Learned estimates of DFT results for real and hypothetical materials.

ML-r2SCAN+rVV10 run on K2Ag2Zn (Immm) finished: predicted band gap = 0.0 eV